* C16H17NO [P21], C and H on each other's sites, charge: 0: ML-DFT (r2SCAN) formation energy of a close antisite pair 0.92 eV
* hexagonal Ta₄CB₂ [P6̄2m], interchange of one C atom and one B atom, charge: 0: ML-DFT (r2SCAN) formation energy of a close antisite pair 1.42 eV
* Ni5Ge3 [Pbam], Ge and Ni on each other's sites, charge: 0: ML-DFT (r2SCAN) formation energy of a close antisite pair 1.78 eV
* tetragonal PrCuSb₂ [P4/nmm], interchange of one Pr atom and one Cu atom, charge: 0: ML-DFT (r2SCAN) formation energy of a close antisite pair 4.00 eV
* orthorhombic Ti₂Al₃ [Fdd2], interchange of one Al atom and one Ti atom, charge: 0: ML-DFT (r2SCAN) formation energy of a close antisite pair 1.67 eV
* orthorhombic Y₅Ga₅Ni₃Ag₂ [Pnma], interchange of one Ga atom and one Ni atom, charge: 0: ML-DFT (r2SCAN) formation energy of a close antisite pair 0.70 eV
* tetragonal Ni₅Mn₄Ga [P4/mmm], interchange of one Ga atom and one Mn atom, charge: 0: ML-DFT (r2SCAN) formation energy of a close antisite pair 0.18 eV
* rhombohedral SbSiSe₃ [R3̄], interchange of one Sb atom and one Si atom, charge: 0: ML-r2SCAN+rVV10 formation energy of a close antisite pair 1.80 eV
* tetragonal Ba₂VGe₂Te₈ [P4bm], interchange of one Ge atom and one V atom, charge: 0: ML-r2SCAN+U formation energy of a close antisite pair 0.95 eV
* Mg2HfO4 [Imma], Mg and Hf on each other's sites, charge: 0: ML-DFT (r2SCAN) formation energy of a close antisite pair 0.78 eV
* SrCaZnSbN [Pmmn], Ca and Sb on each other's sites, charge: 0: ML-r2SCAN+rVV10 formation energy of a close antisite pair 4.88 eV
* Sr3UO6 [P21/c], Sr and U on each other's sites, charge: 0: ML-DFT (r2SCAN) formation energy of a close antisite pair 4.68 eV
* tetragonal In₃Te₂₀AsSe₃S [P4/nmm], interchange of one In atom and one Te atom, charge: 0: ML-DFT (r2SCAN) formation energy of a close antisite pair 0.78 eV
* orthorhombic Nb₅Al₂₂ [Fdd2], interchange of one Al atom and one Nb atom, charge: 0: ML-DFT (r2SCAN) formation energy of a close antisite pair 1.83 eV
* orthorhombic Mg₂TiO₅ [Fddd], interchange of one Ti atom and one Mg atom, charge: 0: ML-r2SCAN+U formation energy of a close antisite pair 0.95 eV
* Sc4CaO [C2/c], Ca and Sc on each other's sites, charge: 0: ML-DFT (r2SCAN) formation energy of a close antisite pair 0.54 eV
* cubic In₄GeO₄ [Pa3̄], interchange of one Ge atom and one In atom, charge: 0: ML-DFT (r2SCAN) formation energy of a close antisite pair 0.95 eV
* rhombohedral Ge₄As₃ [R3̄m], interchange of one As atom and one Ge atom, charge: 0: ML-r2SCAN+rVV10 formation energy of a close antisite pair 0.35 eV
* anti-ThCr2Si2-type La₂BiO₂, interchange of one Bi atom and one La atom, charge: 0: ML-DFT (r2SCAN) formation energy of a close antisite pair 8.15 eV
* cubic FeCo [Pm3̄m], interchange of one Fe atom and one Co atom, charge: 0: ML-DFT (r2SCAN) formation energy of a close antisite pair 0.81 eV
* rhombohedral Cs₂Au₃ [R3̄m], interchange of one Au atom and one Cs atom, charge: 0: ML-DFT (r2SCAN) formation energy of a close antisite pair 2.41 eV
* rhombohedral KAl(CO₃)₂ [R3̄], interchange of one Al atom and one C atom, charge: 0: ML-DFT (r2SCAN) formation energy of a close antisite pair 3.79 eV
* monoclinic FeTaO₄ [C2/m], interchange of one Fe atom and one Ta atom, charge: 0: ML-r2SCAN+U formation energy of a close antisite pair 1.52 eV
* Ti4In5Al [P4/m], Al and In on each other's sites, charge: 0: ML-DFT (r2SCAN) formation energy of a close antisite pair 0.15 eV